Estimates, from a fitted model

For each compound: ML-estimated band gap [eV]; ML-estimated Debye temperature Θ_D [K]; ML-estimated volume per atom [Å³]; ML-estimated compression modulus [GPa]; ML-estimated thermal conductivity [W/m·K]
In2AgSbSe2: 0.65 181 29.6 46 1.1
Lu1.7Ti0.3FeMnO6 [P21/c]: 1.5 442 11.41 170 2.9
NiBaSO [Cmcm]: 1.0 277 19.00 55 2.4
Re3FeZnTm6O17: 1.3 393 11.97 170 2.7
MnTi6Tb4Ca3O23: 2.5 556 11.61 180 1.6
Cl2OS: 4.4 149 24.5 6.5 1.4
HfSbTe3: 0.32 174 30.6 36 0.9
KCo0.6Cu1.4S2: 1.5 249 20.1 42 1.4
LiNb3Bi4S12: 1.0 229 22.4 46 0.80
Co3P2Se8: 1.3 207 21.5 33 3.0
Cs2AgBi0.68Sb0.32Br6: 2.1 138 36.1 23 0.34
TaAg2I3O11: 3.1 230 14.84 42 0.65
P0.99Sb0.01: 0.37 304 19.92 26 19
rhodium bromide: 1.5 164 25.5 24 2.0
CuGaS0.4Se1.6: 1.8 276 21.1 73 2.9
Ba0.6Zr0.8Sr0.4Ti0.2O3: 3.8 504 14.02 150 2.3
I2O7: 3.1 275 14.39 28 5.6
Mn3Nb2O8: 2.7 462 11.61 150 2.7
Ti0.9Si0.1Se2: 0.13 225 22.0 38 2.2
Mg0.6Zn0.4O: 5.3 690 9.63 160 6.8
ScInO3: 4.1 510 12.48 180 14
LiGa0.88In0.12Te2: 2.0 189 29.5 31 3.2
NaIn0.66Fe0.34O2 [R-3m]: 2.5 455 11.79 120 4.1
ZnCd7Se8: 1.8 190 27.4 54 3.4